Surrogate-model predictions

We ran surrogate r²SCAN+rVV10 on SrAgP (10-10) (P6_3/mmc) covered by MgF2 (101) (P4_2/mnm) and found that its work of separation is 0.4 J/m².
When ZnGeP2 (100) (I-42d) covered by Nb2GaC (0001) (P6_3/mmc) is calculated with surrogate r²SCAN+rVV10 (remark: this method failed a lab check: work of separation), the work of separation is 3.6 J/m².
When Pd(111) on TiSi2(001) (C49 structure) is calculated with surrogate r²SCAN+rVV10 (remark: this method has passed no lab check, and failed one on pairs that react), the work of separation is 4.3 J/m².
When Li (110) (Im-3m) covered by Ru (10-11) (P6_3/mmc) is calculated with surrogate r²SCAN+rVV10, the work of separation is 2.7 J/m².